{"compound": "In0.5625Al0.1875Ga0.25As/AlSb heterojunction (substrate: Al0.4375Ga0.5625Sb(001))", "method": "ML-HSE06 + SOC", "remark": "this method failed a lab check", "conduction-band edge of AlSb above that of In0.5625Al0.1875Ga0.25As [eV]": 1.2}
{"compound": "Y2Sc2Se3O3", "space_group": "#58", "method": "ML-HSE06", "predicted energy gap [eV]": 2.5}
{"compound": "AlLaF6", "space_group": "#148", "method": "ML-r²SCAN", "hole mass [m₀]": 7}
{"compound": "Rb5SiAs3", "space_group": "#62", "system": "(3 0 2) surface plane, from the bulk band edges", "method": "ML-HSE06", "ionization potential [eV]": 2.3}
{"compound": "Pt3Al2Ge2", "space_group": "#71", "method": "ML-r²SCAN", "resistivity ρ at 300 K [μΩ cm]": 22}
{"compound": "Y3Mg2Sc3Al2", "space_group": "#115", "method": "ML-r²SCAN", "plasma energy ħω_p [eV]": 2.1}
{"compound": "Os (0001) in contact with SiO2 (110) (rutile structure)", "method": "ML-r2SCAN+rVV10", "remark": "this method failed a lab check", "work of separation (WoS) [J/m²]": 1.2}
{"compound": "SrCaSeSO8", "space_group": "P2/c", "method": "ML-r²SCAN", "optical dielectric constant calculated with r2SCAN": 2.8}
{"compound": "Pr7Nb7Si7B2N42", "space_group": "#191", "method": "ML-r2SCAN+rVV10", "remark": "4f levels left out", "predicted energy gap [eV]": 0.3}
{"compound": "Ni", "space_group": "#217", "system": "dilute Ru solute", "method": "ML-r²SCAN", "heat of solution with respect to the pure elemental solute [eV]": 0.4}
{"compound": "Al2O3–crystalline IrMo interface, with 4.5 O/nm² at the interface", "method": "ML-r²SCAN", "remark": "a learned potential made the glass", "unrelaxed work of adhesion [J/m²]": 2.2}
{"compound": "Sc6MnNi", "space_group": "#38", "system": "(0 1 3) surface plane", "method": "ML-r²SCAN", "work function Φ [eV]": 3.3}
{"compound": "NaScSiS4", "space_group": "#62", "method": "ML-r²SCAN", "optical dielectric constant calculated with r2SCAN": 5.0}
{"compound": "Tb2Rh2In", "space_group": "#127", "system": "(1 1 0) surface plane", "method": "ML-r²SCAN", "surface formation energy [J/m²]": 1.3}
{"compound": "interface between Pd2Ga and diamond (001)", "method": "ML-r2SCAN with HSE06 band edges", "remark": "this method failed a lab check", "electron Schottky barrier [eV]": 4.5}
{"compound": "HfSiO4–ZnZr interface, with 2 O/nm² at the interface", "method": "ML-r²SCAN", "remark": "a learned potential made the glass", "unrelaxed work of adhesion [J/m²]": 2.2}
{"compound": "C-type Er2Si2O7", "method": "ML-r²SCAN", "bulk modulus B0 [GPa]": 157}
{"compound": "LaGa3Te6", "space_group": "P21/m", "method": "ML-r²SCAN", "average LTC at room temperature excluding isotope scattering, from r2SCAN Boltzmann transport calculations [W/m·K]": 0.7}
{"compound": "Li8Ca2Y3Cu3P8", "space_group": "C2", "system": "P vacancy", "method": "ML-DD-RSH-CAM", "remark": "further charges may be stable", "(+1/0) defect level above the top of the valence band [eV]": 0.8}
{"compound": "Li2Ag2Zn2GeSiS8", "space_group": "#4", "method": "ML-HSE06", "formation energy [eV atom⁻¹]": -0.8}
{"compound": "Al2O3–Fe3W interface, with 7 O/nm² at the interface", "method": "ML-r²SCAN", "remark": "a learned potential made the glass", "unrelaxed work of adhesion [J/m²]": 1.9}
{"compound": "Cu2SiSeS2", "space_group": "#44", "system": "H_i center, in the growth that favours it most", "method": "ML-r2SCAN with HSE06 band edges", "remark": "further charges may be stable", "defect formation energy at mid-gap [eV]": 1.7}
{"compound": "RhPdB", "space_group": "#62", "method": "ML-r²SCAN", "resistivity ρ at 300 K [μΩ cm]": 21}
{"compound": "MnTe3 (2L)", "method": "ML-r2SCAN+rVV10", "remark": "this method failed a lab check", "interlayer separation energy [J/m²]": 0.44}